Surrogate-model predictions

ML-predicted HSE06 gives the Ti–Co complex (Ti(Hf)–Co(i)) in monoclinic HfO2 (space group P2_1/c, monoclinic) an association energy for Ti(Hf)′ + Co(i)× → (Ti(Hf)-Co(i))′ (energy released on pairing) of 0.48 eV.

ML-predicted HSE06 gives the B–Sb complex (B(C)–Sb(Si)) in 4H-SiC (space group P6_3mc, hexagonal) (remark: shallow levels aren't counted) an E_CBM - E(0/+1) of 2.97 eV.

estimated HSE06 predicts that the B–W complex (B(Al)–W(Al)) in alpha-Al2O3 (space group R-3c, rhombohedral) has an association energy for neutral pair from neutral constituents (energy released on pairing) of 0.47 eV.

ML-estimated HSE06 predicts that the Re–Si complex (Re(Hf)–Si(Hf)) in hafnon (HfSiO4) has an association energy for Re(Hf)′ + Si(Hf)′ → (Re(Hf)-Si(Hf))′′ (energy released on pairing) of 0.58 eV.

ML-predicted r²SCAN predicts that vacancy-assisted diffusion of substitutional Te on W sites in W (space group Im-3m, cubic) (bcc) has a migration barrier of 2.35 eV.

ML-predicted HSE06 gives the As–Hf complex (As(Y)–Hf(Y)) in cubic Y2O3 (remark: shallow levels aren't counted) an E(+1/+3) - E_VBM of 2.52 eV.

surrogate HSE06 predicts that the Cu–Cr complex (Cu(Zn)–Cr(i)) in wurtzite ZnO (space group P6_3mc, hexagonal) has an association energy for Fermi energy at the conduction band edge (energy released on pairing) of 1.14 eV.

ML-predicted HSE06 gives interstitial Cl next to interstitial Na in diamond cubic Si (space group Fd-3m) an association energy for Cl(i)• + Na(i)• → (Cl(i)-Na(i))•• (energy released on pairing) of -0.06 eV.

estimated HSE06 gives Lu diffusing interstitially in GaAs (space group F-43m, cubic) (zinc-blende, charge state +1) a migration barrier of 1.56 eV.

ML-predicted HSE06 predicts that the Ga–Sb complex (Ga(Hf)–Sb(Zr)) in HfZrO4 (space group Pc, monoclinic) (an ordered alloy) (remark: shallow levels aren't counted) has an E(−4/−2) - E_VBM of 5.38 eV.

ML-estimated HSE06 gives the Zr–Be complex (Zr(Ga)–Be(i)) in CuAu-I ordered InGaAs2 (an ordered alloy) an association energy for Fermi energy at the valence band edge (energy released on pairing) of -0.55 eV.

ML-HSE06 predicts that Ga on Al's site next to O on La's site in rhombohedral LaAlO3 (space group R-3c) (remark: shallow levels aren't counted) has an E(−1/0) - E_VBM of 2.49 eV.

ML-estimated HSE06 gives Mg on Ti's site next to Se on O's site in anatase TiO2 (space group I41/amd) (remark: shallow levels aren't counted) an E_CBM - E(+2/+4) of 2.03 eV.

ML-predicted r²SCAN gives La migration by the vacancy mechanism in Ti (space group P63/mmc) (hcp, on Ti's site, paired with a vacancy of Ti) a migration barrier of 1 eV.

ML-estimated HSE06 gives Al on Si's site next to Br on N's site in β-Si3N4 (space group P63/m) an association energy for neutral pair from neutral constituents (energy released on pairing) of 3.5 eV.

estimated r²SCAN gives W diffusing interstitially in ZrO2 (space group P2_1/c, monoclinic) (monoclinic, charge state +1) a migration barrier of 2.87 eV.

ML-predicted HSE06 predicts that the Cd–H complex (Cd(B)–H(i)) in c-BN (remark: shallow levels aren't counted) has an E(0/+1) - E_VBM of 0.24 eV.

ML-estimated HSE06 gives the Si–H complex (Si(O)–H(i)) in beta-Ga2O3 (remark: shallow levels aren't counted) an E(+3/+5) - E_VBM of 1.71 eV.

estimated HSE06 gives As on In's site next to O on P's site in zinc-blende InP (space group F-43m) (remark: shallow levels aren't counted) an E(−1/0) - E_VBM of 1.31 eV.

ML-estimated r²SCAN predicts that Be migration by the interstitial mechanism in BAs (space group F-43m) (zinc-blende, charge +2) has a migration barrier of 1.32 eV.

estimated HSE06 gives O on Ge's site next to interstitial Mn in diamond-cubic Ge (space group Fd-3m) (remark: shallow levels aren't counted) an E(−1/0) - E_VBM of 0.63 eV.

estimated HSE06 gives the Mg–Ni complex (Mg(O)–Ni(i)) in B1 MgO (remark: shallow levels aren't counted) an E_CBM - E(+3/+4) of 4.36 eV.

ML-HSE06 gives the Mn–S complex (Mn(Ga)–S(P)) in cubic GaP an association energy for Fermi energy at the valence band edge (energy released on pairing) of 0.38 eV.

estimated HSE06 gives the Ca–Zn complex (Ca(In)–Zn(In)) in bixbyite In2O3 (space group Ia-3, cubic) (remark: shallow levels aren't counted) an E(0/+1) - E_VBM of 0.61 eV.

ML-predicted HSE06 gives the As–C complex (As(N)–C(N)) in sinoite (Si2N2O) an association energy for As(N)•• + C(N)× → (As(N)-C(N))•• (energy released on pairing) of 1.24 eV.

ML-estimated HSE06 gives the Al–Re complex (Al(La)–Re(La)) in hexagonal La2O3 (space group P-3m1, trigonal) (remark: shallow levels aren't counted) an E(−3/−2) - E_VBM of 4.85 eV.

ML-estimated r²SCAN predicts that vacancy-assisted diffusion of substitutional Zn on Ti sites in TiC (space group Fm-3m, cubic) (rock-salt) has a migration barrier of 4.8 eV.

ML-predicted HSE06 predicts that the Li–Si complex (Li(Sn)–Si(Sn)) in rutile SnO2 (remark: shallow levels aren't counted) has an E(+1/+2) - E_VBM of 0.33 eV.

ML-predicted HSE06 gives the B–Mg complex (B(Sr)–Mg(Sr)) in tetragonal SrTiO3 (remark: shallow levels aren't counted) an E(+2/+3) - E_VBM of 0.36 eV.

ML-predicted HSE06 predicts that Si on Zn's site next to Zr on Zn's site in zinc-blende ZnS (space group F-43m) has an association energy for Si(Zn)× + Zr(Zn)× → (Si(Zn)-Zr(Zn))× (energy released on pairing) of 0.52 eV.

estimated HSE06 predicts that the Sc–K complex (Sc(C)–K(i)) in C (space group Fd-3m, cubic) has an association energy for neutral pair from neutral constituents (energy released on pairing) of 5.46 eV.

surrogate HSE06 predicts that the Hf–vacancy complex (Hf(Ga)–V(Ga)) in zinc blende GaSb (remark: shallow levels aren't counted) has an E(−1/0) - E_VBM of 0.1 eV.